Cu alloyed with Sr (T = 450 K) by ML-r²SCAN -> Gibbs free energy of grain boundary segregation -1.99 eV
Mg in Ta at 800 K by ML-r²SCAN -> Gibbs free energy of grain boundary segregation -0.63 eV
H in Cu at 600 K by ML-r²SCAN -> Gibbs free energy of grain boundary segregation -0.21 eV
Ag alloyed with O (T = 900 K) by ML-r²SCAN -> Gibbs free energy of grain boundary segregation -0.32 eV
Pt alloyed with As (T = 550 K) by ML-r²SCAN -> Gibbs free energy of grain boundary segregation -0.72 eV
Ti in Pd at 600 K by ML-r²SCAN -> Gibbs free energy of grain boundary segregation -0.02 eV
Mg in Ag at 800 K by ML-r²SCAN -> Gibbs free energy of grain boundary segregation -0.13 eV
Ir alloyed with Cd (T = 900 K) by ML-r²SCAN -> Gibbs free energy of grain boundary segregation -0.78 eV